Estimates, from a fitted model

For each compound: ML-estimated highest zone-center phonon frequency [THz]; ML-estimated melting point [kelvin]; ML-estimated atomic volume Ω [Å³ per atom]
AsS3Zn: 12.6 834 21.5
Ta0.5Hf0.75N0.25O1.5: 22.0 2444 11.83
MoO3Pr: 19.1 2170 12.61
Nb0.94Cr0.06C0.93: 18.4 3324 11.15
NO9W3: 37.7 1244 13.53
AlO3Ti: 21.7 2106 9.45
H10NNaO11Tb2: 104 692 9.67
AuC2Co [P-6m2]: 35.0 1356 11.26
B2Fe5HfO10: 36.1 1579 10.63
Ag5Bi3S11Te2: 10.2 829 23.6
Nb2O6Pd: 25.8 1684 11.76
Gd2Te5O13: 23.7 1232 14.88
As4Ba3Ni2: 7.26 1396 26.0
Ce4Rb6Co3W6S30: 14.5 1233 25.1
CaMnH9: 63.8 689 8.33
NdSb0.15N1.85: 27.3 1720 14.56
KZrSN: 16.6 1719 18.80
CH4CsN3 [Pnma]: 113 590 11.33
Cl2Ge [Fm-3m]: 8.42 429 25.7
Ca11Ge3MnMoO9: 17.2 1800 17.47
FeNbO8Te2: 26.1 1203 13.58
Lu0.99Eu0.01VO4: 27.0 2042 12.88
BiFePbSe6Ti: 7.90 1049 24.4
SnBr0.8Cl1.2: 7.17 511 28.1
Rb0.5K1.5O: 7.28 945 22.4
CuN2Sb: 20.6 1056 13.41
Cl3Hf: 10.8 801 27.3
Ag3Cr2NaO8: 26.6 887 13.86
Al4BiCo4: 12.0 1396 14.10
Al1.04Ga2.96Bi2O9: 26.1 1475 12.46
Na0.5Zr0.15Ti0.85Bi0.5S3: 12.3 1137 21.8
Nb0.2V1.8Se3: 9.67 1470 18.84